Task: estimate the ML-r²SCAN+rVV10 with HSE06 band edges result for chalcopyrite CuAlTe2(001) covered by bcc W(100) (remark: this method failed a lab check).
Answer: n-type Schottky barrier 1.68 eV

Task: estimate the ML-r²SCAN+rVV10 result for La2S3Y2 (space group #12).
Answer: K0 73 GPa

Task: estimate the ML-r²SCAN+rVV10 with HSE06 band edges result for the Va_Sb defect in Cd3MgSb8 (space group #21) (growth conditions most conducive to defect formation) (remark: further charges may be stable).
Answer: formation energy (EF = Eg/2) 1.32 eV

Q: What does ML-r²SCAN give for a (11-20)-oriented Co4In3Pd2Ti3 surface (space group #164)?
A: The specific surface energy is 1.74 J/m2.

Q: What does ML-r²SCAN+rVV10 give for cubic SiGe(110) on a cubic GaN(110) substrate (remark: this method failed a lab check)?
A: The separation work is 2.37 J/m2.

Task: estimate the ML-r²SCAN result for the neutral Va_N defect in B30C6CaMg2N24 (space group #147) (under nitrogen-rich conditions).
Answer: E_f 7.08 eV

Task: estimate the ML-r²SCAN+rVV10 result for amorphous Ag71Al29 oxide (remark: a learned potential made the glass).
Answer: volumetric mass density 6.20 g/cm^3

Q: What does ML-r²SCAN with HSE06 band edges give for the O_F defect in BaF5Ga (space group #19) (remark: further charges may be stable)?
A: The (+/0) donor level above the valence band is 1.78 eV.